Surrogate-model predictions (not calculations):

At the ML-r2SCAN with HSE06's shift level, amorphous Ga-Te-Ge (40 at.% Te and 17 at.% Ge, balance Ga) (remark: a learned potential made the glass; this method failed a lab check) shows a predicted optical gap E_opt from Tauc extrapolation of 0.81 eV.
At the ML-r2SCAN with HSE06's shift level, amorphous silicon zirconium phosphorus oxide (Zr/(Si+Zr+P) = 0.3, P/(Si+Zr+P) = 0.28) (remark: a learned potential made the glass; this method failed a lab check) shows a predicted optical gap E_opt from Tauc extrapolation of 5.88 eV.
At the ML-r2SCAN with HSE06's shift level, amorphous Sb38Ge19In32Ga11 (remark: a learned potential made the glass; this method failed a lab check) shows a predicted optical gap E_opt from Tauc extrapolation of 0.27 eV.
At the ML-r2SCAN with HSE06's shift level, amorphous silicon gallium hafnium oxide (Ga/(Si+Ga+Hf) = 0.17, Hf/(Si+Ga+Hf) = 0.09) (remark: a learned potential made the glass; this method failed a lab check) shows a predicted optical gap E_opt from Tauc extrapolation of 5.93 eV.
At the ML-r2SCAN with HSE06's shift level, amorphous SiBHfON (24.1 at.% Si, 9.6 at.% B, 1.8 at.% Hf, 61.3 at.% O and 3.2 at.% N) (remark: a learned potential made the glass; this method failed a lab check) shows a predicted optical gap E_opt from Tauc extrapolation of 6.35 eV.
At the ML-r2SCAN with HSE06's shift level, amorphous SiYMgAlON (23.9 at.% Si, 6.2 at.% Y, 5.8 at.% Mg, 2.7 at.% Al, 50.4 at.% O and 11.1 at.% N) (remark: a learned potential made the glass; this method failed a lab check) shows a predicted optical gap E_opt from Tauc extrapolation of 5.45 eV.
At the ML-r2SCAN with HSE06's shift level, amorphous Sb-Te-As (37 at.% Te and 22 at.% As, balance Sb) (remark: a learned potential made the glass; this method failed a lab check) shows a predicted optical gap E_opt from Tauc extrapolation of 0.46 eV.
At the ML-r2SCAN with HSE06's shift level, amorphous Sn52Si32Cu16 oxide (remark: a learned potential made the glass; this method failed a lab check) shows a predicted optical gap E_opt from Tauc extrapolation of 3.04 eV.
According to ML-r2SCAN with HSE06's shift, amorphous aluminum lanthanum zirconium niobium oxide (La/(Al+La+Zr+Nb) = 0.14, Zr/(Al+La+Zr+Nb) = 0.09, Nb/(Al+La+Zr+Nb) = 0.07) (remark: a learned potential made the glass; this method failed a lab check) has a predicted optical gap E_opt from Tauc extrapolation of 4.81 eV.
According to ML-r2SCAN with HSE06's shift, amorphous As53Sn9Sb7Te31 (remark: a learned potential made the glass; this method failed a lab check) has a predicted optical gap E_opt from Tauc extrapolation of 0.41 eV.
At the ML-r2SCAN with HSE06's shift level, amorphous ZrBaMgPON (21.3 at.% Zr, 6.6 at.% Ba, 5.8 at.% Mg, 5 at.% P, 49.1 at.% O and 12.3 at.% N) (remark: a learned potential made the glass; this method failed a lab check) shows a predicted optical gap E_opt from Tauc extrapolation of 3.89 eV.
According to ML-r2SCAN with HSE06's shift, amorphous AlZrON (24.8 at.% Al, 17.2 at.% Zr, 30.7 at.% O and 27.3 at.% N) (remark: a learned potential made the glass; this method failed a lab check) has a predicted optical gap E_opt from Tauc extrapolation of 3.57 eV.
According to ML-r2SCAN with HSE06's shift, amorphous Ta56La39Hf5 oxide (remark: a learned potential made the glass; this method failed a lab check) has a predicted optical gap E_opt from Tauc extrapolation of 5.00 eV.
At the ML-r2SCAN with HSE06's shift level, amorphous Si74Ba14Al12 oxynitride with 19% N (remark: a learned potential made the glass; this method failed a lab check) shows a predicted optical gap E_opt from Tauc extrapolation of 5.62 eV.
According to ML-r2SCAN with HSE06's shift, amorphous aluminum silicon zirconium oxide (Si/(Al+Si+Zr) = 0.15, Zr/(Al+Si+Zr) = 0.1) (remark: a learned potential made the glass; this method failed a lab check) has a predicted optical gap E_opt from Tauc extrapolation of 5.70 eV.
At the ML-r2SCAN with HSE06's shift level, amorphous silicon barium tantalum oxide (Ba/(Si+Ba+Ta) = 0.32, Ta/(Si+Ba+Ta) = 0.16) (remark: a learned potential made the glass; this method failed a lab check) shows a predicted optical gap E_opt from Tauc extrapolation of 5.51 eV.
At the ML-r2SCAN with HSE06's shift level, amorphous Ge-Te-S (26 at.% Te and 23 at.% S, balance Ge) (remark: a learned potential made the glass; this method failed a lab check) shows a predicted optical gap E_opt from Tauc extrapolation of 0.49 eV.
At the ML-r2SCAN with HSE06's shift level, amorphous As-S-Sb (35 at.% S and 26 at.% Sb, balance As) (remark: a learned potential made the glass; this method failed a lab check) shows a predicted optical gap E_opt from Tauc extrapolation of 1.01 eV.
At the ML-r2SCAN with HSE06's shift level, amorphous Nb71Ga15Si14 oxide (remark: a learned potential made the glass; this method failed a lab check) shows a predicted optical gap E_opt from Tauc extrapolation of 4.30 eV.
At the ML-r2SCAN with HSE06's shift level, amorphous MgON (53.9 at.% Mg, 30.4 at.% O and 15.7 at.% N) (remark: a learned potential made the glass; this method failed a lab check) shows a predicted optical gap E_opt from Tauc extrapolation of 2.60 eV.
According to ML-r2SCAN with HSE06's shift, amorphous Te-Ge-Sb-Se (24 at.% Ge, 20 at.% Sb and 6 at.% Se, balance Te) (remark: a learned potential made the glass; this method failed a lab check) has a predicted optical gap E_opt from Tauc extrapolation of 0.58 eV.
According to ML-r2SCAN with HSE06's shift, amorphous silicon sodium boron oxide (Na/(Si+Na+B) = 0.25, B/(Si+Na+B) = 0.15) (remark: a learned potential made the glass; this method failed a lab check) has a predicted optical gap E_opt from Tauc extrapolation of 6.47 eV.
According to ML-r2SCAN with HSE06's shift, amorphous SiGeON (20 at.% Si, 17.1 at.% Ge, 40.3 at.% O and 22.6 at.% N) (remark: a learned potential made the glass; this method failed a lab check) has a predicted optical gap E_opt from Tauc extrapolation of 4.21 eV.
According to ML-r2SCAN with HSE06's shift, amorphous Se-Ti (31 at.% Ti, balance Se) (remark: a learned potential made the glass; this method failed a lab check) has a predicted optical gap E_opt from Tauc extrapolation of 1.67 eV.
At the ML-r2SCAN with HSE06's shift level, amorphous Se-Ge-Sb (38 at.% Ge and 13 at.% Sb, balance Se) (remark: a learned potential made the glass; this method failed a lab check) shows a predicted optical gap E_opt from Tauc extrapolation of 0.82 eV.
At the ML-r2SCAN with HSE06's shift level, amorphous silicon boron zirconium oxide (B/(Si+B+Zr) = 0.28, Zr/(Si+B+Zr) = 0.2) (remark: a learned potential made the glass; this method failed a lab check) shows a predicted optical gap E_opt from Tauc extrapolation of 5.98 eV.
At the ML-r2SCAN with HSE06's shift level, amorphous barium lanthanum silicon hafnium oxide (La/(Ba+La+Si+Hf) = 0.28, Si/(Ba+La+Si+Hf) = 0.24, Hf/(Ba+La+Si+Hf) = 0.12) (remark: a learned potential made the glass; this method failed a lab check) shows a predicted optical gap E_opt from Tauc extrapolation of 5.39 eV.
According to ML-r2SCAN with HSE06's shift, amorphous Te-Sb-Ge (38 at.% Sb and 9 at.% Ge, balance Te) (remark: a learned potential made the glass; this method failed a lab check) has a predicted optical gap E_opt from Tauc extrapolation of 0.58 eV.
According to ML-r2SCAN with HSE06's shift, amorphous HfLaAlON (31.8 at.% Hf, 3.5 at.% La, 3.5 at.% Al, 35.5 at.% O and 25.7 at.% N) (remark: a learned potential made the glass; this method failed a lab check) has a predicted optical gap E_opt from Tauc extrapolation of 3.44 eV.
At the ML-r2SCAN with HSE06's shift level, amorphous Al53Si26B21 oxide (remark: a learned potential made the glass; this method failed a lab check) shows a predicted optical gap E_opt from Tauc extrapolation of 6.42 eV.
At the ML-r2SCAN with HSE06's shift level, amorphous Hf-Te-O (cation ratio Hf:Te = 78:22) (remark: a learned potential made the glass; this method failed a lab check) shows a predicted optical gap E_opt from Tauc extrapolation of 4.21 eV.
At the ML-r2SCAN with HSE06's shift level, amorphous Ti66N34 oxynitride with 13% N (remark: a learned potential made the glass; this method failed a lab check) shows a predicted optical gap E_opt from Tauc extrapolation of 3.45 eV.